At the ML-r2SCAN level, the ZrNi2Ga/Ga2AsP (001) interface shows an interface energy of 0.39 J/m².
According to ML-r2SCAN, the Ti3SiC2/ZnO (0001) interface has an interface energy of -4.42 J/m².